Machine-learned estimates follow: all values approximate what the named method would give, and none is a calculation or measurement. Some random noise has been added.

Here the relaxed adhesion energy (work per area to split the interface, minimized over which surface keeps the impurity) for the Nb (110)/HfSi (210) (FeB structure) stack with O at a coverage of 0.79 ML between the layers (remark: not checked against measurements) is given by ML-predicted r2SCAN as 1.52 J m⁻².
With ML-predicted HSE06, the E_bind (neutral pair from neutral constituents, > 0 is attractive) for Ca on Si's site next to interstitial Zn in zinc-blende SiGe (F-43m, an ordered alloy) is 2.6 eV.
The ML-predicted HSE06 result for the binding energy (energy released when two neutral defects form a neutral pair) of substitutional Na on the W site and an adsorbed Au atom side by side in WS2 monolayer is 1.6 eV.
Based on ML-predicted r2SCAN, the relaxed separation work (lower of the values for leaving the impurity on the film or on the substrate) for the Pd (001)/Al2O3 (11-20) (corundum structure) stack with an amount of C equivalent to 1/3 ML between the layers (remark: not checked against measurements) is estimated at 0.51 J m⁻².
Density functional theory with ML-predicted r2SCAN puts the segregation energy (negative when the best interface site is more stable than a site inside the semiconductor) for interstitial Pt at the interface between La and Ge (111) (remark: an idealized interface) at about -3.67 eV.
If you need the neutral-interstitial binding energy for an interstitial Fe atom bound to a dopant-vacancy complex of composition As2V in diamond cubic silicon (Fd3̄m, No. 227), ML-predicted HSE06 gives 2.9 eV.
We consider a defect pair of a Fe interstitial defect and Zn replacing Si in 4H-carborundum (P6₃mc), for which the ML-predicted HSE06 pairing energy (energy cost of separating the pair) for neutral pair from neutral constituents is 3.69 eV.
What does ML-predicted r2SCAN give for the relaxed interfacial work of separation of an interface holding 7.9e14 atoms/cm² of F between Ta (110) and CaF2 (111) (fluorite structure) (remark: not checked against measurements)? 0.5 J m⁻².
Within ML-predicted r2SCAN, the relaxed interfacial work of separation for MoB (110) (α-MoB structure) covered first with N at 11.6 atoms per nm² and then with Sn (100) (remark: not checked against measurements) comes to about 0.7 J m⁻².
Method: ML-predicted HSE06; property: binding energy of the complex (isolated defects minus complex) for neutral pair from neutral constituents; structure: a hafnium interstitial paired with a vanadium interstitial in diamond-cubic Ge; value: 1.9 eV.
Density functional theory with ML-predicted r2SCAN puts the energy of segregation (dopant at the optimal interface site minus dopant in the semiconductor) for interstitial Zn at the buried interface of a-Y0.9Hf0.1O1.55-covered SiGe3 (001) (remark: an idealized interface; a learned potential made the glass) at about -1.9 eV.
What does ML-predicted HSE06 give for the binding energy (positive if they attract) (between neutral defects) of Sb on P's site next to Se on P's site in zinc-blende InP (F-43m)? about 0.4 eV.
ML-predicted r2SCAN puts the film-substrate work of separation (including relaxation, with the impurity remaining on the surface where it is more stable) for Ti (0001) bonded to VSi-terminated V3Si (001) (A15 structure) with Cl at a coverage of 0.47 ML in between (remark: not checked against measurements) at about 0.6 J m⁻².
Applied to the product of an adsorbed Ru atom falling into an empty Se lattice site in WSe2 monolayer (remark: all defects neutral), ML-predicted HSE06 gives the defect-defect binding energy as about 3.51 eV.
Within the ML-predicted r2SCAN approximation, the bulk-to-interface segregation energy for one S atom in an interstitial position at the interface that Si (111) forms with IrGa (remark: an idealized interface) takes the value -2.3 eV.
